At the ML-r2SCAN+rVV10 level, BaCaPAu2(010) in Pca21 shows a surface energy of 0.8 J/m2.

According to ML-DFT (r2SCAN), Mo5GeN4(10-10) in P63/mmc has a surface energy of 2.0 J/m2.

At the ML-DFT (r2SCAN) level, Os2RuRh(111) in Pmma shows a surface energy of 3.1 J/m2.

At the ML-DFT (r2SCAN) level, the (30-2) surface of La2Sc3Ge4 in P21/c shows a surface energy of 1.2 J/m2.

According to ML-DFT (r2SCAN), V8Ga(201) in C2/m has a surface energy of 2.5 J/m2.

At the ML-DFT (r2SCAN) level, MgF2(0001) in P-31m shows a surface energy of 0.7 J/m2.

At the ML-DFT (r2SCAN) level, the (301) surface of Hg2TiO4 in Fddd shows a surface energy of 0.5 J/m2.

According to ML-DFT (PBEsol), the (310) surface of W3Ir in Pm-3n has a surface energy of 3.5 J/m2.

According to ML-DFT (r2SCAN), CaAu6Si2(01-15) in R-3m has a surface energy of 0.7 J/m2.

At the ML-r2SCAN+rVV10 level, Ge2AlC2P(110) in Cmc21 shows a surface energy of 2.0 J/m2.

At the ML-DFT (r2SCAN) level, the (0001) surface of Rh3ZrNb2Al2 in P-6m2 shows a surface energy of 2.0 J/m2.

At the ML-DFT (r2SCAN) level, ZnAl2SnN4(103) in I-4 shows a surface energy of 2.4 J/m2.

According to ML-DFT (r2SCAN), BaTeO3(02-21) in R3c has a surface energy of 0.4 J/m2.

According to ML-DFT (r2SCAN), SrAu3Sn(100) in I4mm has a surface energy of 0.6 J/m2.

At the ML-DFT (r2SCAN) level, TaRu2Au(100) in P4/mmm shows a surface energy of 2.5 J/m2.

According to ML-DFT (r2SCAN), W2LiAl(11-2) in P21/m has a surface energy of 2.0 J/m2.

According to ML-DFT (r2SCAN), the (101) surface of Rb2NaTaO4 in C2221 has a surface energy of 0.4 J/m2.

According to ML-DFT (r2SCAN), the (20-1) surface of ZnPdGa2Te5 in P21 has a surface energy of 0.3 J/m2.

According to ML-DFT (PBEsol), the (100) surface of PdVSe4 in Cc has a surface energy of 0.2 J/m2.

According to ML-r2SCAN+rVV10, Ba5Sn2P6(010) in Pbam has a surface energy of 0.7 J/m2.

At the ML-DFT (r2SCAN) level, V12NiSi3(001) in Pmmm shows a surface energy of 2.6 J/m2.

At the ML-DFT (r2SCAN) level, AgZn2AlO4(230) in Pmn21 shows a surface energy of 1.0 J/m2.

At the ML-DFT (r2SCAN) level, the (40-1) surface of Co3Pt7 in C2/m shows a surface energy of 1.9 J/m2.

According to ML-DFT (r2SCAN), Ni26Os5Pt2Au3(010) in Pm has a surface energy of 2.0 J/m2.